Approximate values from a learned model for known or invented materials

Calculations on Cu3O8Ta2 [P-1] with ML-PBEsol yield a G-modulus of 52 GPa.
With ML-r2SCAN, we obtain for ReTeS [F-43m] (remark: without LO-TO splitting) an ω_max(Γ) of 442 cm⁻¹.
Calculations on a H3O28Si2Te6Tl3Y2(01-15) slab [R-3m] with ML-r2SCAN+rVV10 yield an ionization potential of 6.5 eV.
Calculations on C12H20N4O12P4 [P2/c] with ML-HSE06 yield a predicted bandgap of 5.1 eV.
Calculations on a Gd2Os(012) slab [P21/m] with ML-r2SCAN yield a work function φ of 3.1 eV.
With ML-r2SCAN, we obtain for lithium orthoniobate [P2/c] a formation energy per atom of -2.6 eV/atom.
With ML-r2SCAN+rVV10, we obtain for SeSn3Te2 [Pnma] (temperature: 300) a directionally averaged lattice thermal conductivity κ_l at 300 K for a monoisotopic composition (Peierls–Boltzmann equation, r2SCAN) of 1.0 W/m-K.
Calculations on an O7Se2Ti3Y2(001) slab [Amm2] with ML-r2SCAN yield a surface energy γ of 0.3 J/m^2.